Estimates for ideal, clean interfaces

{"formula": "IrO2 (101) on fcc Co (111)", "xc": "ML-estimated r2SCAN+rVV10", "interface separation energy [J/m2]": 3.3}
{"formula": "CoAl(110) on Ta2Si(112) (CuAl2 structure)", "xc": "ML-estimated r2SCAN+rVV10", "remark": "this method has passed no lab check, and failed one on pairs that react", "work of interfacial separation per unit area [J/m2]": 3.8}
{"formula": "V3Si (110) on LaSb (100)", "xc": "ML-estimated r2SCAN+rVV10", "interface separation energy [J/m2]": 2.3}
{"formula": "YMg (100) on In4Se3 (010)", "xc": "ML-estimated r2SCAN+rVV10", "remark": "this method failed a lab check: work of separation", "interface separation energy [J/m2]": 1.9}
{"formula": "AlB2 (10-11) on Ge2Sb2Te5 (0001)", "xc": "ML-estimated r2SCAN+rVV10", "remark": "this method failed a lab check: work of separation", "interface separation energy [J/m2]": 0.4}
{"formula": "Sr3Ti2O7 (001) on ZnIn2Se4 (100)", "xc": "ML-estimated r2SCAN+rVV10", "interface separation energy [J/m2]": 0.3}
{"formula": "Pm-3m Ca3SnO(110) on I-42d AgAlTe2(101)", "xc": "ML-estimated r2SCAN+rVV10", "interface separation energy [J/m2]": 1.2}
{"formula": "Ti6O (0001) on CaI2 (0001)", "xc": "ML-estimated r2SCAN+rVV10", "remark": "this method failed a lab check: work of separation", "interface separation energy [J/m2]": 0.4}
{"formula": "InP (110) on NaTmS2 (10-14)", "xc": "ML-estimated r2SCAN+rVV10", "interface separation energy [J/m2]": 0.6}
{"formula": "PbZrO3 (001) on Cu3TaTe4 (100)", "xc": "ML-estimated r2SCAN+rVV10", "interface separation energy [J/m2]": 0.9}
{"formula": "Ti (0001) in contact with Ta-ended Ta2AlC (0001)", "xc": "ML-estimated r2SCAN+rVV10", "remark": "this method has passed no lab check, and failed one on pairs that react", "work of interfacial separation per unit area [J/m2]": 5}
{"formula": "hexagonal La (0001) on NaF (100)", "xc": "ML-estimated r2SCAN+rVV10", "remark": "this method failed a lab check: work of separation", "interface separation energy [J/m2]": 0.5}
{"formula": "Gd2BiO2 (101) on WSi2 (101)", "xc": "ML-estimated r2SCAN+rVV10", "interface separation energy [J/m2]": 1.7}
{"formula": "Cu2GeTe3 (010) on SrAgP (10-14)", "xc": "ML-estimated r2SCAN+rVV10", "remark": "this method failed a lab check: work of separation", "interface separation energy [J/m2]": 1.3}
{"formula": "CoSi (110) on La2Zr2O7 (110)", "xc": "ML-estimated r2SCAN+rVV10", "remark": "this method failed a lab check: work of separation", "interface separation energy [J/m2]": 1.1}
{"formula": "Ag (110) on SrZn2P2 (0001)", "xc": "ML-estimated r2SCAN+rVV10", "remark": "this method failed a lab check: work of separation", "interface separation energy [J/m2]": 1.3}
{"formula": "FePt (100) on Sr2TiO4 (001)", "xc": "ML-estimated r2SCAN+rVV10", "remark": "this method failed a lab check: work of separation", "interface separation energy [J/m2]": 1}
{"formula": "YIr2 (110) on Li (100)", "xc": "ML-estimated r2SCAN+rVV10", "interface separation energy [J/m2]": 2.7}
{"formula": "Nb2C (100) on Ta (110)", "xc": "ML-estimated r2SCAN+rVV10", "interface separation energy [J/m2]": 3.8}
{"formula": "Re(0001) on Pt-ended PtCoO2(0001) (delafossite structure)", "xc": "ML-estimated r2SCAN+rVV10", "remark": "this method has passed no lab check, and failed one on pairs that react", "work of interfacial separation per unit area [J/m2]": 6.4}
{"formula": "P63/mmc Lu(10-10) on P-3m1 CaZn2P2(0001)", "xc": "ML-estimated r2SCAN+rVV10", "remark": "this method failed a lab check: work of separation", "interface separation energy [J/m2]": 2.3}
{"formula": "CrO2 (101) on NbO (100)", "xc": "ML-estimated r2SCAN+rVV10", "interface separation energy [J/m2]": 3.8}
{"formula": "ZrTe (11-20) on NbP (101)", "xc": "ML-estimated r2SCAN+rVV10", "interface separation energy [J/m2]": 2.2}
{"formula": "Ni3Sn4 (001) on NaYS2 (10-14)", "xc": "ML-estimated r2SCAN+rVV10", "remark": "this method failed a lab check: work of separation", "interface separation energy [J/m2]": 0.7}